Estimates, from a fitted model

# ML-estimated thermal conductivity k [W/m·K]
Cs₃Ta₆SeBr₁₇ | 0.63
Zn₀.₇₇₂₈Mn₀.₀₆₇₂Be₀.₀₄Mg₀.₁₂Se | 3.3
B₂Pb₂Se₅ | 0.9
BaAl₂GeS₆ | 1.0
RbAg₅Te₃ | 0.19
RbSrF₃ | 2.4
InLi₆Lu₃O₂₇W₆ | 1.9
Bi₂Se₂.₇S₀.₃ | 0.8